// Cu$_{0.99}$Au$_{0.01}$: ML-estimated C_12 is 130 GPa
// Nb$_3$Mn$_6$Ga$_8$: ML-estimated C_12 is 180 GPa